According to ML-r²SCAN+rVV10, Ru (11-20)/1L-TiS3 has an unrelaxed work of separation W_sep of 5.06 J m⁻².
At the ML-r²SCAN+rVV10 level, monolayer SnS2 on Os(0001) shows an unrelaxed work of separation W_sep of 5.95 J m⁻².